Machine-learning estimates for possibly hypothetical materials.

Mg3S11Sc10Si [R-3] was studied in ML-DFT (r2SCAN), where its free-carrier plasma frequency equals 3.55 eV.